Surrogate-model predictions

ML-estimated r²SCAN+rVV10 gives P-4m2 AlInP2(112) [zincblende (110)] on Fm-3m Tl2PtCl6(110) a work of separation of 0.43 J/m².